A machine-learned model estimated all of the following values to approximate the stated functional; they are not calculations or measurements. Some random noise has been added.

The short answer is that the ML-estimated r2SCAN work of separation after relaxation for Pb(111) bonded to Si-ended RuSi(111) (caesium chloride structure) with S at 10.7 atoms per nm² in between (remark: not checked against measurements) is about 0.5 J/m2.
Next is a complex of interstitial Pd and the La_Ge substitutional defect at nearest-neighbour separation in SiGe, ordered as zinc blende (the real alloy is random), where ML-estimated HSE06 puts the neutral-pair binding energy at 2.27 eV.
In the case of a layer of Ba(110) on a substrate of N-ended antiperovskite-type Ti3AlN(001) with 5.9 atoms/nm² of Al sandwiched between them (remark: this method has passed no lab check, and failed one on pairs that react), the relaxed separation work from ML-estimated r2SCAN+rVV10 is about 2.08 J/m2.
Question: For RuAl(110) bonded to Re-ended rhenium diboride-type ReB2(0001) with 10.8 atoms/nm² of Al in between (remark: not checked against measurements), what is the relaxed work of adhesion in ML-estimated r2SCAN? Answer: about 3.5 J/m².
Turning to an interface between PtGe2 and Si(110) containing Ti at an interstitial site (remark: an idealized interface), the ML-estimated r2SCAN interface segregation energy (referenced to the dopant inside the semiconductor, negative if the best interface site attracts it) amounts to about -2.45 eV.
The table lists the ML-estimated HSE06 binding energy (drop in energy from two distant neutral defects to one neutral pair) for Ga on a host lattice site as a nearest neighbour of an interstitial W atom in silicon as about 1.8 eV.
